## Ag2CdSnSeS3 [Cm], substitutional Br impurity at the S site (Br_{S})
ML-HSE06 results
remark: further charges may be stable
ε(0/−) − Ev: 1.22 eV

## Lu5In3S3O21 [P2]
ML-r2SCAN results
εs: 12.6

## Th2SnCu2(010) [Cmcm]
ML-PBEsol results
work function Φ: 3.45 eV

## Nb8Sn3C6(11-20) [P-6m2]
ML-RPBE results
CH3 adsorption energy using the revised PBE functional of Hammer, Hansen and Nørskov: 0.09 eV

## LiAgBi2F8 [R3]
ML-r2SCAN results
optical dielectric constant calculated with r2SCAN: 3.12

## ordered AlSb0.8P0.2 [Cc]
ML-HSE06 results
predicted E_gap: 1.71 eV

## largely disordered Cd3Al deposited on a-HfO2, with 2 O/nm² at the interface
ML-r2SCAN results
remark: a learned potential made the glass
unrelaxed work of separation: 2.54 J/m2

## Hg5Ga2Se8 [I-4m2]
ML-r2SCAN+rVV10 results
hole effective mass: 0.77 m₀

## ScNiGa2 on H-terminated diamond(001)
ML-r2SCAN with HSE06 band edges results
remark: this method failed a lab check
electron barrier height: 4.77 eV

## amorphous Si21S79
ML-r2SCAN+D3 results
remark: a learned potential made the glass
predicted band gap excluding tail states: 2.84 eV

## Al8GaNi12As3 [P2/m], Ni_{i} migration, path: the easiest
ML-r2SCAN on a learned potential's paths results
activation energy for migration: 0.70 eV

## CaMgGe [Pnma], substitutional S impurity at the Ge site (S_{Ge})
ML-HSE06 results
remark: further charges may be stable
ε(+/0) − Ev: 0.28 eV

## KZn2(ScO3)F2 [R32]
ML-HSE06, on the structure from r2SCAN results
ε∞ (HSE06): 2.63

## Th3ZrNi4Sn4(331) [P-43m]
ML-r2SCAN+rVV10 results
surface energy: 1.76 J/m2

## KNaSr3Ir8Si8 [I4mm]
ML-r2SCAN results
enthalpy of formation: -0.80 eV/atom

## Ge/GaAs0.0625P0.8125Sb0.125, pseudomorphic on Si0.25Ge0.75(001)
ML-HSE06 + spin-orbit coupling results
remark: this method failed a lab check
conduction band offset of the second layer with respect to the first layer: 0.08 eV

## amorphous Ge oxynitride with 22% N
ML-r2SCAN with HSE06's shift results
remark: a learned potential made the glass; this method failed a lab check
predicted Tauc optical gap: 3.73 eV

## amorphous Hf0.83Si0.13Y0.04Ox
ML-r2SCAN+rVV10 results
remark: a learned potential made the glass
density: 8.42 g/cm3

## Ni5Pt3 [P2/m]
ML-r2SCAN results
ρ(300 K): 5.2 μΩ-cm

## Ta2Ga2Pd2C3 [P21/m]
ML-r2SCAN+rVV10 results
enthalpy of formation: -0.39 eV/atom

## Mo(110)/C40-structured TaSi2(0001) stack
ML-r2SCAN+rVV10 results
remark: this method failed a lab check
work of separation (WoS): 5.16 J/m2

## ZrPd2Si2 [I4/mmm]
ML-r2SCAN results
B0: 173 GPa

## Hf6MoZn5(201) [Cmmm]
an ML model of the study of adsorption in HSE06+D4 (starting from r2SCAN+rVV10's structures) results
energy change on oxygen adsorption using the HSE06 hybrid functional with Grimme's D4 dispersion: -3.18 eV

## PbHfO3/SrTiO3 on CaZrO3(001)
an ML model of a dielectric-dependent hybrid + spin-orbit coupling results
remark: this method failed a lab check
conduction band offset of the second layer with respect to the first layer: -0.28 eV